However they are worded, all statements below give machine-learned estimates of the named method's results, not calculations or measurements. Some random noise has been added.

Note on Hf-terminated HfB₂(0001) covered first with a sheet density of 1.3e15 carbon atoms per cm² and then with La(111) (remark: not checked against measurements): impurity-modified work of separation with ML-predicted r2SCAN meta-GGA is 3.62 J/m^2.
For an interface holding 10.9 atoms/nm² of carbon between TiN(001) and Mo₂C(111) (remark: this method has passed no lab check, and failed one on pairs that react), we find the ML-predicted r2SCAN+rVV10 relaxed work of separation to be 1.4 J/m^2.
Estimated dopant segregation energy for the arsenic-on-Si substitution at the interface that Si(111) forms with Ni₃Sn₄ (remark: an idealized interface) (ML-predicted r2SCAN meta-GGA): about -0.54 eV.
Note on Nb(110)/polar orthorhombic hafnia-type ZrO₂(210) with 1/4 ML of hydrogen between film and substrate (remark: this method failed a lab check: a work of adhesion's change between two substrates): relaxed work of separation (impurity left on the energetically preferred surface) with ML-predicted r2SCAN+rVV10 is 1.5 J/m^2.
Note on an extra nickel atom between lattice sites held at a vacant site bordered by three Sb in substitutional positions in Ge: neutral-interstitial binding energy with ML-predicted HSE06 hybrid DFT is 2.5 eV.
The table lists the ML-predicted r2SCAN meta-GGA segregation energy per atom (most stable interface position minus a position inside the semiconductor) for phosphorus at a site normally held by Si at the interface that SiGe(001) forms with LaSi₂ (ThSi2 type) (remark: an idealized interface) as -1.8 eV.
For the interfacial segregation energy for one aluminum atom in an interstitial position at the interface that Si(001) forms with TiAl₃ (remark: an idealized interface), the ML-predicted r2SCAN meta-GGA value is -1.4 eV.
For a defect pair of chromium on the silicon site and ruthenium in an interstitial position in zinc-blende Si₀.₅Ge₀.₅ (F4̄3m, #216, ordered alloy structure), the pairing energy (energy cost of separating the pair) for neutral defects expected from ML-predicted HSE06 hybrid DFT is 2.3 eV.
Property: best-site segregation energy; system: sulfur occupying one Ge site at the interface between Hf₅Sn₃ and Ge(001) (remark: an idealized interface); ML-predicted r2SCAN meta-GGA value: -4.02 eV.
The entry for an interface between a-Si₀.₆Ca₀.₄O₁.₁₆N₀.₂₉ and SiGe(001) containing an extra oxygen atom between lattice sites (remark: an idealized interface; a learned potential made the glass) records the ML-predicted r2SCAN meta-GGA segregation energy per atom (most stable interface position minus a position inside the semiconductor) as -0.4 eV.
Evaluating the dopant segregation energy (best interface site relative to the semiconductor interior, negative if the interface is preferred) for a single zinc atom replacing Si located at the SiGe(001)/Ga boundary (remark: an idealized interface) with ML-predicted r2SCAN meta-GGA gives -0.52 eV.
Our ML-predicted HSE06 hybrid DFT estimate of the pair binding energy (neutral pair from neutral constituents, > 0 is attractive) for a pair made of a Zr atom occupying a Zn lattice site and N in an interstitial position (Zr_Zn–Nᵢ) in zinc-blende ZnSe (F4̄3m, No. 216) is about 4.21 eV.
Property: interfacial work of separation (both surfaces relaxed, impurity retained by the one that binds it more strongly); system: the Ag(001)/PdCoO₂(011̄2) interface after the addition of oxygen at a dose of 4.6e14 cm^-2 (remark: this method has passed no lab check, and failed one on pairs that react); ML-predicted r2SCAN+rVV10 value: about 1.6 J/m^2.
ML-predicted HSE06 hybrid DFT incremental binding energy (separate cluster and interstitial minus the combined complex, all neutral) for an interstitial platinum atom held at a vacancy whose nearest neighbours include four As in diamond-cubic germanium (Fd-3m, No. 227): 2.57 eV.
Property: complex binding energy for neutral pair from neutral constituents (positive means attraction); system: Ru on Ge's site next to interstitial Zr in zinc-blende SiGe (F-43m, an ordered alloy); ML-predicted HSE06 hybrid DFT value: 1.71 eV.
